Surrogate-model predictions

When Na on Hf's site next to Si on Hf's site in monoclinic HfO2 (P21/c) is calculated with ML-estimated HSE06, the binding energy for Na_Hf(0) + Si_Hf(0) → Na_Hf–Si_Hf(0) is 1.48 eV.